Estimates from a network trained on simulations for real and hypothetical materials (not calculations)

Formula; Space group; System; Method; Remark; Result
monoclinic yttrium diselenide; P21/c, No. 14; As substituting for Se; ML-r²SCAN+rVV10 with HSE06 band edges; further charges may be stable; acceptor ionization energy (0/−) 0.00 eV
a-Sr0.6Zr0.4O1.4 deposited on GaN; -; -; ML-r²SCAN with hybrid band edges; "a learned potential made the glass; this method failed a lab check"; conduction band offset (Sr0.6Zr0.4O1.4 minus GaN) 1.67 eV